Estimates, from a fitted model

ML-estimated highest zone-center phonon frequency [cm⁻¹]:
R-3 SbI2.8Cl0.2 is 197
Hf3Ge2Te6 is 221
NaAuC2N2 is 2203
Pd3Sn2Te6 is 182
DyCr3(BO3)4 is 1328
Li0.4Rb0.6Br is 210
LiAuN2 is 1203
CsAl5S8 is 568
Tm2B4C is 1221
Ba3Zn6FeMo3N13 is 861
CuMnO3 is 648
Ibam CuI2 is 185
In0.32Ga0.68As is 261
ZnNi2O3 is 537
Zn0.45Fe1.55CrO4 is 690
Pnma LuScO3 is 668
P4/nmm LiNiAs is 341
P4/nmm CeAuCr2 is 220
Cr2(SeO3)3 is 909
Al0.89B1.6F0.4 is 950
Ba4Ag3B20 is 1046
P2_1/c MnCrH2O6 is 2098
Li1.8F0.2NiW2O8 is 933
K3NdS2O9 is 1131
K3Li12Ag3Sb2O14 is 672
AlZn2PN4 is 988
La2BN3 is 1394
Sr2NbO4 is 626
CrFe0.96Ni0.04As is 321
V0.87RuGe0.7Sn0.3 is 309
BeAg2SiO4 is 985
BaAg4Se3 is 182